These calculated values have been blurred a little, so none is exact.

In approximate r2SCAN meta-GGA, the free energy of solute segregation to grain boundaries associated with the Ir impurity in Ni at T = 900 K is -0.29 eV.
For the binding energy for neutral pair from neutral constituents (positive if bound) for the oxygen–oxygen complex (O_C–O_C) in 3C-SiC, the approximate HSE06 hybrid DFT value is about 0.65 eV.
We report the approximate r2SCAN+rVV10 with HSE06 band edges CBO (PbSe − BAs) for PbSe (100) [Fm-3m] grown on BAs (100) [F-43m] as -1.24 eV.
Going by approximate HSE06 hybrid DFT, the three-dimensional migration energy for Zn_i diffusion in zinc-blende AlAs (F-43m, charge state 0) should be 0.7 eV.
Evaluating the (1-/0) charge transition level above the VBM for the beryllium–vacancy complex (Be_Ga–V_Ga) in hexagonal GaN (remark: Be_Ga–v_Ga(0) can rearrange into a lower defect; Be_Ga–v_Ga can rearrange into a lower defect) with approximate r2SCAN meta-GGA gives about 0.46 eV.
Checked the approximate r2SCAN meta-GGA (3-/2-) charge transition level above the VBM for a vacancy of O next to interstitial H in HfSiO4 (I41/amd) and got 5.7 eV.
The value we adopt for the approximate r2SCAN+rVV10 with HSE06 band edges VBO (Cu2WS4 − HfS2) of HfS2 on Cu2WS4 (remark: this method failed a lab check: barrier for holes) is 0.7 eV.
For Cu3Sn (100) [Pmmn]/SnSe (100) [Pnma] (remark: this method failed a lab check: a barrier's change between two metals on one substrate), the approximate r2SCAN+rVV10 with HSE06 band edges Schottky barrier height for holes is about 0.0 eV.
For reference, the approximate HSE06 hybrid DFT (1+/3+) charge transition level below the CBM for the boron–vacancy complex (B_Be–V_O) in wurtzite BeO (P63mc) (remark: B_Be–v_O can rearrange into a lower defect) is 6.49 eV.
Method: approximate PBE0; property: (0/1+) charge transition level above the VBM; structure: the calcium–silicon complex (Ca_Y–Si_Y) in C-type Y2O3; value: 1.45 eV.
The approximate HSE06 hybrid DFT data give the (4-/3-) charge transition level above the VBM for Ca on Y's site next to Ge on Y's site in cubic Y2O3 (Ia-3) (remark: some electrons of Ca_Y–Ge_Y(-3) may be the host's own; some electrons of Ca_Y–Ge_Y(-4) may be the host's own) as 5.5 eV.
Going by approximate r2SCAN meta-GGA, the binding energy for (Al_Si–Mg_Si)[3-] from Al_Si[1-] + Mg_Si[2-] (positive if bound) for the aluminum–magnesium complex (Al_Si–Mg_Si) in 4H-SiC (P63mc) should be -1.22 eV.
Density functional theory with approximate HSE06 hybrid DFT puts the VBO (Si0.5Ge0.5 − Si) for the interface of Si0.5Ge0.5 grown on (001) silicon (remark: the alloy is an ordered stand-in) at about 0.50 eV.
At the approximate HSE06 hybrid DFT level, the binding energy for (Y_Zr–Y_Zr)[0] from Y_Zr[0] + Y_Zr[0] (positive if bound) for Y on Zr's site next to Y on Zr's site in monoclinic ZrO2 (P21/c) is 1.3 eV.
Turning to the Al0.3125In0.6875As–Al0.5625Ga0.4375As0.4375Sb0.5625 heterointerface, coherently strained to (001)-oriented InP, the approximate HSE06+SOC VBO (In0.6875Al0.3125As − Al0.5625Ga0.4375As0.4375Sb0.5625) amounts to -0.2 eV.
